Learned estimates of DFT results for possibly hypothetical materials (not simulated directly):

Q: What does an ML model of the study of a defect (r²SCAN+rVV10, against HSE06's band edges) give for a Li interstitial defect in InGeS3 (space group R-3, no. 148) (remark: further charges may be stable)?
A: The defect formation energy E_f (EF at midgap, most favorable chemical potentials) is -0.11 eV.

Q: What does ML-r²SCAN with HSE06 band edges give for a Cl-for-O substitution in Ca5ZnO6 (space group C2/m, no. 12) (under the most favorable growth conditions for the defect) (remark: further charges may be stable)?
A: The E_form (EF at midgap) is 1.30 eV.

Task: estimate the ML-r²SCAN+rVV10 with HSE06 band edges result for a Co-for-Cu substitution in Cu2Al2Te3Se (space group C2, no. 5) (under the most favorable growth conditions for the defect) (remark: further charges may be stable).
Answer: E_form (EF at midgap) 0.73 eV

Q: What does ML-r²SCAN+rVV10 with HSE06 band edges give for a H interstitial defect in SrCa2P2 (space group P-3m1, no. 164) (under the most favorable growth conditions for the defect) (remark: further charges may be stable)?
A: The E_form (EF at midgap) is 1.19 eV.

Task: estimate the ML-r²SCAN+rVV10 with HSE06 band edges result for a Pm-for-Rb substitution in RbK3Cu12Se8 (space group Pm, no. 6) (under the most favorable growth conditions for the defect) (remark: further charges may be stable).
Answer: E_form (EF at midgap) 2.38 eV

Task: estimate the ML-r²SCAN+rVV10 with HSE06 band edges result for Mn on Cs's site in Cs6Cd6Te11 (space group Pbam) (in the growth that favours it most) (remark: further charges may be stable).
Answer: E_form (EF at midgap) 1.40 eV

Task: estimate the ML-r²SCAN with HSE06 band edges result for Zr on Tm's site in Ba2TmSbO6 (space group Fm-3m) (in the growth that favours it most) (remark: further charges may be stable).
Answer: E_form (EF at midgap) -0.37 eV

Q: What does an ML model of the study of a defect (r²SCAN, against HSE06's band edges) give for a Te interstitial in SnTe2 (space group Fd-3m, no. 227) (remark: further charges may be stable)?
A: The defect formation energy E_f (EF at midgap, most favorable chemical potentials) is 1.02 eV.

Q: What does an ML model of the study of a defect (r²SCAN, against HSE06's band edges, with one trapped carrier's self-interaction removed) give for a Mg-for-K substitution in KHAs2O6 (space group P2_1/c, no. 14) (remark: further charges may be stable)?
A: The defect formation energy E_f (EF at midgap, most favorable chemical potentials) is 1.38 eV.

Task: estimate the ML-r²SCAN with HSE06 band edges result for a Pb-for-Bi substitution in BiTa7O19 (space group P-6c2, no. 188) (under the most favorable growth conditions for the defect) (remark: further charges may be stable).
Answer: E_form (EF at midgap) 0.12 eV

Q: What does an ML model of the study of a defect (r²SCAN, against HSE06's band edges) give for Ag on In's site in InGa3N4 (space group Cm) (remark: further charges may be stable)?
A: The defect formation energy E_f (EF at midgap, most favorable chemical potentials) is 4.48 eV.

Task: estimate the ML-r²SCAN with HSE06 band edges result for a Te-for-S substitution in MgMo3S4 (space group P-1, no. 2) (under the most favorable growth conditions for the defect) (remark: further charges may be stable).
Answer: E_form (EF at midgap) 0.58 eV

Task: estimate the ML-r²SCAN with HSE06 band edges result for a B-for-O substitution in ThAgAsO (space group R-3m, no. 166) (under the most favorable growth conditions for the defect) (remark: further charges may be stable).
Answer: E_form (EF at midgap) 3.84 eV

Task: estimate the ML-r²SCAN+rVV10 with HSE06 band edges result for a B-for-In substitution in In3AsSe6 (space group P-1, no. 2) (under the most favorable growth conditions for the defect) (remark: further charges may be stable).
Answer: E_form (EF at midgap) 0.70 eV

Q: What does ML-r²SCAN with HSE06 band edges give for an Y-for-Ca substitution in CaSO4 (space group Cmcm, no. 63) (under the most favorable growth conditions for the defect) (remark: further charges may be stable)?
A: The E_form (EF at midgap) is 0.90 eV.

Task: estimate the ML model of the study of a defect (r²SCAN, against HSE06's band edges) result for a B-for-Ca substitution in Ca2AlPaO6 (space group R-3, no. 148) (remark: further charges may be stable).
Answer: defect formation energy E_f (EF at midgap, most favorable chemical potentials) 1.31 eV